Estimated by a model fitted to DFT

At the ML-estimated hybrid DFT (HSE06) level, C on N's site next to interstitial O in wurtzite AlN in P63mc (remark: shallow levels aren't counted) shows a transition level (4+/2+) above Ev of 0.59 eV.